Machine-learning estimates, not calculations

SrGa₄(112) on an IrAs₃(100) substrate by estimated r²SCAN+rVV10 (remark: this method failed a lab check: work of separation) → work of separation 1.45 J/m²
hexagonal C(0001) on a Gd₃NbO₇(111) substrate by estimated r²SCAN+rVV10 (remark: this method failed a lab check: work of separation) → work of separation 0.65 J/m²
BaSnO₃(100) on a RbLuS₂(0001) substrate by estimated r²SCAN+rVV10 → work of separation 0.6 J/m²
Ce(111) deposited on B-terminated MoB₂(0001) by estimated r²SCAN+rVV10 (remark: this method has passed no lab check, and failed one on pairs that react) → work of separation 4.16 J/m²
Pm-3m ScPt3(100) on Fm-3m ZrO2(110) by estimated r²SCAN+rVV10 (remark: this method failed a lab check: work of separation) → work of separation 1.98 J/m²
Hf(101̄1) on a SiS₂(010) substrate by estimated r²SCAN+rVV10 (remark: this method failed a lab check: work of separation) → work of separation 1.72 J/m²
Pmmn Cu3Sn(001) on Fm-3m ThN(111) by estimated r²SCAN+rVV10 → work of separation 2.64 J/m²
AgMg(110) on RuO2(101) (rutile structure) by estimated r²SCAN+rVV10 (remark: this method has passed no lab check, and failed one on pairs that react) → work of separation 2.46 J/m²
CoAl(100) on a TiSe₂(0001) substrate by estimated r²SCAN+rVV10 → work of separation 2.52 J/m²
ScNiBi(110) on a CuInO₂(011̄2) substrate by estimated r²SCAN+rVV10 → work of separation 1.89 J/m²
R-3 Ba2BiSbO6(11-20) on R-3m CuAlO2(01-12) by estimated r²SCAN+rVV10 → work of separation 0.95 J/m²
MoP₂(111) on a Sb₂Se₃(100) substrate by estimated r²SCAN+rVV10 (remark: this method failed a lab check: work of separation) → work of separation 0.65 J/m²
Nb₂AlC(0001) on an orthorhombic CsPbBr₃(010) substrate by estimated r²SCAN+rVV10 (remark: this method failed a lab check: work of separation) → work of separation 1.99 J/m²
HfB₁₂(100) on a MgSc₂S₄(100) substrate by estimated r²SCAN+rVV10 (remark: this method failed a lab check: work of separation) → work of separation 1.38 J/m²
cubic PbTiO₃(110) on a NaRhO₂(0001) substrate by estimated r²SCAN+rVV10 → work of separation 1.03 J/m²
Ag(001) deposited on C-terminated Ti₃AlC(111) by estimated r²SCAN+rVV10 (remark: this method has passed no lab check, and failed one on pairs that react) → work of separation 2.39 J/m²
Li₂Se(110) on a PtP₂(110) substrate by estimated r²SCAN+rVV10 → work of separation 1.1 J/m²
Sb(0001) deposited on BaWO₄(101) by estimated r²SCAN+rVV10 (remark: this method failed a lab check: a work of adhesion's change between two substrates) → work of separation 0.25 J/m²
Pnma Pt2Ge3(001) on Pmc21 AlInN2(010) [wurtzite (10-10)] by estimated r²SCAN+rVV10 (remark: this method failed a lab check: work of separation) → work of separation 2.91 J/m²
P6/mmm ScB2(11-20) on I-4 Cu2ZnSnS4(100) by estimated r²SCAN+rVV10 (remark: this method failed a lab check: work of separation) → work of separation 2.22 J/m²
SrGd₂O₄(001) on a Ba₂BiSbO₆(112̄0) substrate by estimated r²SCAN+rVV10 → work of separation 1.22 J/m²
Ibam Ti6Ge5(010) on I-42d ZnGeP2(110) by estimated r²SCAN+rVV10 (remark: this method failed a lab check: work of separation) → work of separation 1.79 J/m²
Fe₄N(100) on a HfW₂(100) substrate by estimated r²SCAN+rVV10 → work of separation 5.28 J/m²
F-43m BeS(110) on I-42d AgAlTe2(101) by estimated r²SCAN+rVV10 → work of separation 0.28 J/m²
Ba₃V₂O₈(0001) on a MgWO₄(010) substrate by estimated r²SCAN+rVV10 → work of separation 0.55 J/m²
YNiBi(100) on a ZnSe₂(100) substrate by estimated r²SCAN+rVV10 → work of separation 1.98 J/m²
P63/mcm Y5Si3(0001) on P4/mmm CuAu(001) by estimated r²SCAN+rVV10 → work of separation 3.41 J/m²
Im-3m Mo(110) on P63/mmc GaSe(0001) by estimated r²SCAN+rVV10 (remark: this method failed a lab check: work of separation) → work of separation 1.19 J/m²
V₃Sb(110) on an AlGaAs₂(112) [zincblende (110)] substrate by estimated r²SCAN+rVV10 (remark: this method failed a lab check: work of separation) → work of separation 3.51 J/m²
I4/mcm Nb5Si3(110) on Pnma P2O5(100) by estimated r²SCAN+rVV10 (remark: this method failed a lab check: work of separation) → work of separation 1 J/m²
Ni(100) on a NaInS₂(101̄4) substrate by estimated r²SCAN+rVV10 (remark: this method failed a lab check: work of separation) → work of separation 1.92 J/m²
hexagonal Co(101̄1) on a CuAlTe₂(103) substrate by estimated r²SCAN+rVV10 (remark: this method failed a lab check: work of separation) → work of separation 2.1 J/m²